ML estimates for known or invented materials (not first-principles results).

## Zr3CuCo2Zn3 (space group P-62m, #189)
ML-r2SCAN results
absorptive part of the interband relative permittivity at 5 eV: 8.12

## Ag4Pd2Se3S3 (space group Pm, #6)
ML-r2SCAN results
absorptive part of the interband relative permittivity at 5 eV: 5.17

## Sc3Mn2Al4SnRh6 (space group P4/n, #85)
ML-r2SCAN results
absorptive part of the interband relative permittivity at 5 eV: 8.8

## ScMg2 (space group I4/mmm, #139)
ML-r2SCAN results
absorptive part of the interband relative permittivity at 5 eV: 4.72